Estimated by a model fitted to DFT

When MnO2(110) deposited on Cu2ZnGeSe4(101) is calculated with estimated r2SCAN+rVV10, the separation work is 1.19 J m-2.